Estimates for ideal, clean interfaces

[ML-estimated r2SCAN+rVV10] cubic BP(100)/tetragonal AgYTe₂(100): ideal work of separation (W_sep) = 1.46 J m⁻²